ML-HSE gives SrBaMn2O6 (space group I-42m) an estimated energy band gap of 2.3 eV.

ML-HSE predicts that SrCa3Mg2B4O12 (space group C2/m) has an estimated energy band gap of 6.6 eV.

ML-HSE predicts that SrCo7F16 (space group Fm-3m) has an estimated energy band gap of 5.1 eV.

ML-HSE predicts that Cs3Te2S (space group P-62m) has an estimated energy band gap of 1.5 eV.

ML-HSE gives Ga32O47Te (space group C2) an estimated energy band gap of 2.2 eV.

ML-HSE gives CdMnIrO6 (space group P312) an estimated energy band gap of 1.6 eV.

ML-HSE gives AgMgZnInTe4 (space group P-1) an estimated energy band gap of 1.8 eV.

ML-HSE gives CaBe3Fe8O16 (space group P-4m2) an estimated energy band gap of 2.8 eV.

an ML model of an optimally tuned hybrid with spin-orbit coupling predicts that Si3WSO12 (space group C2/c) has an estimated energy band gap of 6.4 eV.

ML-HSE gives Mg30NbVO32 (space group P4/mmm) an estimated energy band gap of 2.1 eV.

ML-HSE predicts that ordered GaSb0.75P0.25 (space group P-43m) has an estimated energy band gap of 0.5 eV.

ML-HSE predicts that TiSnF6 (space group P2/c) has an estimated energy band gap of 4.2 eV.

ML-HSE predicts that BiTeSe (space group Pnma) has an estimated energy band gap of 0.5 eV.

ML-HSE predicts that Na3GaN2 (space group P21/c) has an estimated energy band gap of 2.0 eV.

ML-HSE gives Sr2PbF8 (space group C2/m) an estimated energy band gap of 4.8 eV.

ML-HSE06+D3 predicts that Na4OsH6 (space group R-3c) has an estimated energy band gap of 3.4 eV.

ML-HSE predicts that AlO(NO3) (space group P61) has an estimated energy band gap of 5.5 eV.

ML-HSE predicts that LiAsF6·3H2O (space group P63mc) has an estimated energy band gap of 6.5 eV.

ML-HSE gives LaNiRuSi2 (space group P4/nmm) an estimated energy band gap of 0.0 eV.

ML-HSE predicts that ScMg2Ag (space group Cmcm) has an estimated energy band gap of 0.0 eV.

ML-G0W0 with spin-orbit coupling predicts that Bi2InO4Cl (space group P4/mmm) has an estimated energy band gap of 2.6 eV.

ML-DD-RSH-CAM with spin-orbit coupling predicts that Li3NbS4 (space group P-43m) has an estimated energy band gap of 5.2 eV.

ML-HSE gives RuNb5Se8 (space group Pm) an estimated energy band gap of 0.0 eV.

ML-HSE gives C5H22B11NSn (space group P-1) an estimated energy band gap of 4.6 eV.